Surrogate-model predictions

Fd-3m YPt2(110) on P-6m2 MoP(10-11) by ML-r2SCAN+rVV10 → ideal work of separation 3.2 J/m^2
WC-type ZrTe(101̄0)/tetragonal CoSn₂(101) by ML-r2SCAN+rVV10 → ideal work of separation 0.5 J/m^2